Properties predicted by machine learning for possibly hypothetical materials (not simulated directly):

Crystal	Space group	Case	Theory	Result
CaHf7O15	P-1	(10-1) facet	ML-DFT (r2SCAN)	valence band maximum below the vacuum level 6.37 eV
Ca2TaVO6	P-1	-	ML-r²SCAN+rVV10	shear modulus 92 GPa
C13Ag10O3S4	P-1	-	ML-r²SCAN+rVV10	estimated band gap 0.33 eV
NiCo2(TaO4)2	P-1	-	ML-r²SCAN+U and HSE06	static relative permittivity 15.0